{"formula": "orthorhombic ordered Cs2AgSb0.5P0.5", "sg": "Amm2, no. 38", "xc": "ML-r2SCAN+rVV10", "Poisson's ratio ν": 0.309}
{"formula": "tetragonal Sr5Ru4Ag", "sg": "P4/mmm, no. 123", "xc": "ML-r²SCAN", "Poisson's ratio ν": 0.293}